ML estimates (not first-principles results):

Compound & Symmetry & Case & Functional & Remark & Result \\
\hline
Y3Hf3PdPt2 & P2/m & - & ML-r2SCAN+rVV10 & - & energy of formation including the spin-orbit interaction -0.8 eV per atom \\
monoclinic CaTiCu$_2$N$_2$O$_{10}$ & P2$_1$/c & F$_\text{O}$, under the most favorable growth conditions for the defect & ML-r2SCAN with HSE06 band edges & further charges may be stable & defect formation energy at the valence band maximum (q = +1) -0.5 eV \\
trigonal Mg$_3$ZnGa$_{12}$Sb$_{12}$ & P$\bar{3}$m1 & - & ML-r²SCAN & - & C$_{44}$ 24 GPa \\
AuGe2 & Pbca & - & ML-r²SCAN & - & imaginary part of the relative permittivity at 633 nm 37 \\
rhombohedral Zr$_3$NbZn$_4$Fe$_2$Pd$_7$ & R3m & - & ML-r²SCAN & - & minimum Drude plasma frequency over polarization directions 2.1 eV \\
CaSr3Sb2O & I4mm & - & ML-r2SCAN+rVV10 and r2SCAN & - & intensity of the strongest IR band 1441 km/mol \\
trigonal KNaPH & P3m1 & - & ML-r2SCAN+rVV10 & - & conduction-band effective mass along c 0.3 m0 \\
RuClF2 & P21 & - & ML-r²SCAN & - & V/N 16 Å³ per atom \\
tetragonal TiLiSi & P4mm & - & ML-GGA-PBEsol & - & magnetic moment 0.00 Bohr magnetons per atom \\
monoclinic Cs$_2$Mo$_2$O$_5$ & C2/c & - & ML-r2SCAN+rVV10 & - & cohesion energy 5.1 eV per atom \\
orthorhombic Sr$_4$Mn$_3$O$_{10}$ & Cmce & calculated at 300 K & ML-r2SCAN+U & - & LTC along the c-axis 2.0 W m⁻¹ K⁻¹ \\
La(111)/Al-terminated γ-LiAlO2-structured LiAlO$_2$(101) interface & - & - & ML-r2SCAN+rVV10 & this method failed a lab check & adhesion work (no more than twice the surface energy of the metal) 1.7 J/m² \\
monoclinic Sm$_6$Ti$_3$TeSe$_2$O$_{12}$ & P2$_1$/c & - & ML-r²SCAN & - & energy separation to the next conduction band 0.0 eV \\
Ba4Sr6Y5Ta5Pt10 & I4mm & - & ML-r²SCAN & - & CIE 1976 lightness 74 \\
Sb4TeS5 & Pmn21 & - & ML-r2SCAN+rVV10 & - & predicted derivative of the smallest direct gap with respect to ln V 1.8 eV \\
MnGe3 & P-1 & - & ML-r²SCAN & - & C$_{66}$ 47 GPa \\
Ho2ReC2 & Pnma & - & ML-r²SCAN & - & cohesion energy 6.8 eV per atom \\
monoclinic Ba$_2$MgCdSnSe$_6$ & P2$_1$ & calculated at 300 K & ML-r2SCAN+rVV10 & - & median heat-carrier MFP 22 nm \\
Y2Pd4P3 & I-4m2 & - & ML-r²SCAN & - & resistivity scaling figure of merit ρλ for the best axis 21 ×10⁻¹⁶ Ω m² \\
tetragonal Tl$_4$CrCl$_6$ & P4/mnc & - & ML-r2SCAN+U+rVV10 & - & effective hole mass parallel to the ab plane 15 m0 \\
a-(SiO$_2$)$_{0.78}$(P$_2$O$_5$)$_{0.122}$(La$_2$O$_3$)$_{0.098}$ & - & - & ML-r2SCAN with HSE06's shift & a learned potential made the glass; this method failed a lab check & refractive index n at λ = 633 nm 1.57 \\
tetragonal Cu$_2$AgSi & P4/mmm & - & ML-r²SCAN & - & reflectance at the dip minimum 53 % \\
cubic La$_4$NiZn & F$\bar{4}$3m & - & ML-r²SCAN & - & Θ$_D$ 157 K \\
monoclinic Pa$_2$GeBAu$_2$ & C2/m & - & ML-r²SCAN & - & density of states at the Fermi level with spin-orbit coupling 0.8 per eV per atom \\